Estimated by a model fitted to DFT

Crystal & Method & Remark & W_sep [J/m2] \\
\hline
Pnma SrNbO3(100) on Cmc21 Sr2Nb2O7(010) & ML-predicted r²SCAN+rVV10 & this method failed a lab check: work of separation & 2.74 \\
KH(100) [Fm-3m]/BaWO4(001) [I41/a] stack & ML-predicted r²SCAN+rVV10 & - & 0.44 \\